Surrogate-model predictions

[surrogate r²SCAN+rVV10] I4/mcm Ta2B(101) on R-3 ZnSnF6(01-12) (remark: this method failed a lab check: work of separation): interface separation energy = 3.1 J/m²